Surrogate-model predictions

With surrogate r2SCAN+rVV10, we obtain for a BeSe(110) (F-43m)/MgTe2(110) (Pa-3) junction an ideal work of separation (W_sep) of 0.34 J m-2.

With surrogate r2SCAN+rVV10, we obtain for the FeB-type TiB(101)/Ba(110) interface (remark: this method has passed no lab check, and failed one on pairs that react) a separation work of 2 J m-2.

With surrogate r2SCAN+rVV10, we obtain for C2/c Cu6Sn5(110) on I41/a BaWO4(001) (remark: this method failed a lab check: work of separation) an ideal work of separation (W_sep) of 0.52 J m-2.

Calculations on P6/mmm ZrB2(11-20) on I4/mcm AgAuF4(100) with surrogate r2SCAN+rVV10 (remark: this method failed a lab check: work of separation) yield an ideal work of separation (W_sep) of 3.83 J m-2.

With surrogate r2SCAN+rVV10, we obtain for a Sr2Ta2O7(010) (Cmcm)/Sr3Ti2O7(001) (I4/mmm) junction an ideal work of separation (W_sep) of 1.09 J m-2.

Calculations on a C(100) (Fd-3m)/Sr2SnS4(100) (Ama2) junction with surrogate r2SCAN+rVV10 yield an ideal work of separation (W_sep) of 0.74 J m-2.

Calculations on a ZrS3(001) (P2_1/m)/CaGe2O5(10-1) (P-1) junction with surrogate r2SCAN+rVV10 yield an ideal work of separation (W_sep) of 0.34 J m-2.

Calculations on a BN(0001) (P6_3/mmc)/BaGeO3(001) (P2_12_12_1) junction with surrogate r2SCAN+rVV10 yield an ideal work of separation (W_sep) of 0.43 J m-2.

Calculations on Cu(001) on Mo2B(101) (CuAl2 structure) with surrogate r2SCAN+rVV10 (remark: this method has passed no lab check, and failed one on pairs that react) yield a separation work of 3.73 J m-2.

Calculations on I4/mmm ZrH2(101) on P-3m1 Pd3P2S8(0001) with surrogate r2SCAN+rVV10 (remark: this method failed a lab check: work of separation) yield an ideal work of separation (W_sep) of 0.51 J m-2.

With surrogate r2SCAN+rVV10, we obtain for an Al(110) (Fm-3m)/SrBi2O4(100) (C2/m) junction (remark: this method failed a lab check: work of separation) an ideal work of separation (W_sep) of 0.61 J m-2.

With surrogate r2SCAN+rVV10, we obtain for a BaAg5(10-10) (P6/mmm)/BiOF(001) (P4/nmm) junction (remark: this method failed a lab check: work of separation) an ideal work of separation (W_sep) of 0.75 J m-2.